Values estimated by a neural network for possibly hypothetical materials:

ML-HSE06 run on Sb4O11 (Fmmm, #69) finished: predicted electronic band gap = 1.93 eV